Estimates, from a fitted model

For each compound: ML-estimated energy gap [eV]; ML-estimated bulk modulus [GPa]; ML-estimated melting point [K]; ML-estimated optical dielectric constant
Cd₃N₂, 0.41 110 1177 10.4
Na₂SnSe₈, 1.69 20 679 6.7
EuZrBi6Se9S3, 0.56 45 1131 16.0
Sn₀.₉₃₇₂Ge₀.₀₅₉₈O, 1.59 35 1098 6.5
AsCaNdO₅, 4.94 110 1794 3.46
MgGe₀.₉₉Zn₀.₀₁N₂, 4.13 160 1904 4.42
O10P2Pb2S, 5.03 56 1138 3.35
Al₂GeSe, 1.78 63 1259 8.8
H₁₆Se₁₁B₄N₂ (#4), 2.84 12 515 3.85
Al₂CdGeS₂Se₄, 2.78 38 1198 5.7
TiAg4Se4, 1.28 40 1002 7.7
RbSbS₂O₈, 4.62 23 779 2.88
Cs₁.₉₆Rb₀.₀₄Hg₆S₇ (#102), 1.60 36 946 6.1
Ca1.95Sr0.05As2O7, 5.05 90 1489 3.00
ZrCrS3, 0.78 67 1570 11.2
In₀.₇Cr₀.₃S, 1.07 42 1173 9.2